Values estimated by a neural network for known or invented materials.

[ML-r2SCAN+U] Na2YPuO6 [#146]: m_h = 6 m_e
[ML-r2SCAN meta-GGA] Sr2BiAlS5 [#36]: m_h = 1.0 m_e
[ML-r2SCAN+U] Cr3V(PO4)6 [#1]: m_h = 7 m_e
[ML-r2SCAN+U] Rb6CdNi6MoO17 [P3]: m_h = 16 m_e
[ML-r2SCAN+rVV10] Ba2MnTeSe2 [#62]: m_h = 2.0 m_e
[ML-r2SCAN+rVV10] YBi24Ga7O48 [Cm]: m_h = 5 m_e
[ML-r2SCAN+rVV10] K2Ag3AuTe3 [#12]: m_h = 0.4 m_e
[ML-r2SCAN+U] Sr2Cu2CoAlO7 [#46]: m_h = 1.7 m_e